Machine-learning estimates, not calculations

[estimated HSE06] m-HfO2, (Y_Hf–N_i) defect complex: Eb for (Y_Hf-N_i)^+ from Y_Hf^- + N_i^2+ (energy released on pairing) = 0.77 eV
[surrogate HSE06] low quartz (SiO2), (N_O–O_i) defect complex: Eb for (N_O-O_i)^0 from N_O^0 + O_i^0 (energy released on pairing) = 2.02 eV